These calculated values have been blurred a little, so none is exact

| Compound | Space group | System | Theory | Remark | Result |
|---|---|---|---|---|---|
| wurtzite GaN | - | first-neighbour pair formed by Mg on the Ga sublattice and Cd substituting for Ga | approximate HSE06 | - | E_C − ε(-1/-2) 2.17 eV |
| tetragonal SrTiO3 | - | vacancy on the Sr site beside a V_O vacancy | approximate HSE06 | sensitive to the host's soft mode; the perfect host can distort, which the reference lacks; the host may rearrange around v_O–v_Sr(+2); the host may rearrange around v_Sr(0) | binding energy of the +2 complex 0.32 eV |
| monoclinic Ga2O3 | - | Si occupying one Ga site with the N-on-O substitution as its nearest neighbour | approximate HSE06 | - | position of the +1/0 level above the VBM 2.78 eV |
| ZrSiO4 | I41/amd | interstitial Ar atom, q = 0, zircon-type | approximate HSE06 | In r2SCAN a form with the displaced host atom further from the guest, or the host further rearranged, lies up to 0.2 eV below the lowest compact form | kinetic barrier to long-range diffusion (along [0 0 1]) 0.1 eV |
| GaAs | F-43m | Ta migration by the interstitial mechanism, zinc-blende, charge +2, unpaired electrons: 3 | approximate r2SCAN | If the spin changes on the way, to 1 unpaired electrons, the barrier in r2SCAN could be as low as 1.73 eV | migration barrier (in all three dimensions) 1.7 eV |
| bixbyite In2O3 | Ia-3 | N on O's site next to Zn on In's site | approximate HSE06 | - | energy released by the reaction N_O(0) + Zn_In(-1) → N_O–Zn_In(-1) 0.15 eV |
| sphalerite ZnSe | - | one H atom in an interstitial position and an interstitial H atom on neighbouring sites | approximate HSE06 | - | ε(+2/0) above the valence band maximum -0.01 eV |
| hexagonal La2O3 | P-3m1 | Al_La substitutional defect paired with Sr substituting for La at nearest-neighbour distance | approximate HSE06 | - | binding energy (positive if they attract) (Fermi level at the conduction band's bottom) -0.29 eV |
| InGaAs2 | - | Br(i) in charge state -1, ordered zinc-blende | approximate r2SCAN | - | kinetic barrier to long-range diffusion (within the (0 0 1) plane) 0.67 eV |
| TiSi2 | Fddd | P(Si) diffusing via V(Si), C54 | approximate r2SCAN | - | migration enthalpy (along [1 0 0]) 0.64 eV |
| Al2O3 | - | interstitial Cr atoms in charge state +3, corundum, unpaired electrons: 3 | approximate r2SCAN | 1 of the search's elastic bands or relaxations gave no result, which could hide a lower path | migration enthalpy (along [0 0 1]) 2.89 eV |
| InGaZnO4 | P2/m | nearest-neighbor pair of tungsten on the indium site and a magnesium atom occupying a zinc site, an ordered alloy | approximate HSE06 | - | transition level above valence band (+2/+1) 2.74 eV |
| monoclinic ZrO2 | - | N_O-Ti_Zr pair | approximate HSE06 | N_O–Ti_Zr(+5) may not be converged | pair binding energy (N_O(+5) + Ti_Zr(0) → N_O–Ti_Zr(+5)) 0.91 eV |
| germanium | - | vacancy on the Ge site beside substitutional In on the Ge sublattice | approximate HSE06 | - | binding energy of the pair in charge state 0 1.83 eV |
| h-BN | P63/mmc | Be_B-Si_B pair | approximate HSE06 | - | binding energy (positive if they attract) (Be_B(0) + Si_B(+1) → Be_B–Si_B(+1)) -0.04 eV |
| rutile SnO2 | - | Zn at a site normally held by Sn and the O vacancy on neighbouring sites | approximate HSE06 | the host may rearrange around Zn_Sn(+2) | binding energy for E_F pinned at the valence band's top 1.56 eV |
| Ir | - | Ti substituting Ir and migrating via a Ir vacancy, fcc | approximate r2SCAN | - | migration enthalpy (in all three dimensions) 2.27 eV |
| zinc-blende CdTe | - | In(i) in the +3 charge state | approximate r2SCAN | In r2SCAN a form with the displaced host atom further from the guest, or the host further rearranged, lies up to 0.6 eV below the lowest compact form | migration energy (in all three dimensions) 1.12 eV |
| monoclinic HfO2 | P21/c | S substituting for O beside substitutional S on the O sublattice | approximate HSE06 | a level of S_O–S_O may be missing | transition level below conduction band (+2/0) 3.06 eV |
| HfSiO4 | I41/amd | interstitial W in charge state +2, zircon-type, unpaired electrons: 2 | approximate r2SCAN | - | migration barrier (along [0 0 1]) 0.79 eV |
| Si3N4 | P63/m | Ga interstitial with charge +1, β-phase | approximate r2SCAN | - | migration barrier (along [0 0 1]) 0.15 eV |
| TiO2 | I41/amd | vacancy-mediated Cl diffusion, anatase, on O's site, paired with a vacancy of O, charge +3 | approximate r2SCAN | The r2SCAN search in 96 sites also met a path whose top is at only about 1.5 eV | hopping barrier for long-range diffusion (in all three dimensions) 1.92 eV |
| zinc-blende InP | - | N atom occupying a P site next to a V_P vacancy | approximate HSE06 | - | CBM-referenced depth of ε(+3/+1) 1.29 eV |
| wurtzite AlN | - | Ga on Al's site next to interstitial N | approximate HSE06 | - | E(0/-1) − E_VBM 2.39 eV |
| cubic diamond (C) | - | O_C-Sn_C pair | approximate HSE06 | - | location of ε(-1/-2) above the valence band edge 3.99 eV |
| 4H-SiC | P63mc | complex of magnesium replacing a silicon atom and substitutional magnesium on the silicon sublattice | approximate HSE06 | Mg_Si–Mg_Si can rearrange into a lower defect | depth of the -1/-2 level below the CBM 1.72 eV |
| orthorhombic YF3 | - | Ag_i carrying total charge 0, unpaired electrons: 1 | approximate r2SCAN | - | migration barrier (along [0 1 0]) 1.01 eV |
| bulk 2H-WSe2 | - | chlorine at a selenium site paired with a hydrogen interstitial | approximate HSE06 | - | CBM-referenced depth of ε(+2/+1) 0.95 eV |
| diamond cubic Si | Fd-3m | one Ge atom in place of a host Si atom and the Si_i defect side by side | approximate HSE06 | - | transition level above valence band (+2/0) 0.85 eV |
| bulk 2H-MoS2 | - | F on S's site next to Nb on Mo's site | approximate HSE06 | - | binding energy (positive if they attract) (F_S(+1) + Nb_Mo(-1) → F_S–Nb_Mo(0)) 0.89 eV |
| rhombohedral LiTaO3 | - | diffusing Hf interstitials [+4] | approximate HSE06 | - | migration barrier (within the (0 0 1) plane) 4.51 eV |
| zinc-blende AlAs | - | vacancy-assisted Ga on Al sites (with V_Al) in charge state -3 | approximate r2SCAN | - | energy barrier for diffusion (excluding formation) (in all three dimensions) 2.09 eV |